Values estimated by a neural network for known or invented materials:

## P3̄m1 Zr₅Te₆(112̄0)/Fm3̄m MgO(100) interface
ML-r²SCAN+rVV10 with HSE06 band edges results
remark: this method failed a lab check
n-SBH: 2.64 eV

## Ba2 Hf1 O4 (111) (Pbam), from the bulk band edges
ML-HSE results
ionization potential: 4.50 eV

## Ge(001) covered by Nb₃Ga
ML-r²SCAN with HSE06 band edges results
remark: this method failed a lab check
n-SBH: 0.49 eV

## Ca1 Co4 In1 Ir1 Ti1 (I4mm)
ML-r²SCAN results
formation energy from the elements: -0.14 eV/atom

## ZnO(0001̄) covered by TaPd₃
ML-r²SCAN with HSE06 band edges results
remark: this method failed a lab check
n-SBH: 0.49 eV

## Cd2 O3 Zn1 (R3̄m), Cl(O) defect
ML-HSE results
remark: further charges may be stable
(+/0) defect level above the top of the valence band: 1.29 eV

## P-3m1 MgI2(01-11) on P-43m Cu3NbSe4(110)
ML-r²SCAN+rVV10 results
remark: this method failed a lab check
work per unit area to separate the interface into two free surfaces: 0.52 J/m²

## Sc8RhAg2 (C2/m), (100) surface
ML-r²SCAN results
work function: 3.06 eV

## Fm3̄m Pd(111)/P4₂/mnm MgSb₂O₆(100) junction, coincidence cell 2
ML-r²SCAN+rVV10 results
remark: this method failed a lab check
work per unit area to separate the interface into two free surfaces: 1.46 J/m²

## GaN(101̄0) covered by Gd₃Si₅
ML-r²SCAN results
specific interface energy γ_i: 0.49 J/m²

## In1 O4 Ta1 (001) (I4̄2m)
ML-r²SCAN+rVV10 results
E_surf: 1.24 J/m²

## monolayer PtS2 on Ru(10-11)
ML-r²SCAN+rVV10 results
unrelaxed work of separation W_sep: 2.52 J/m²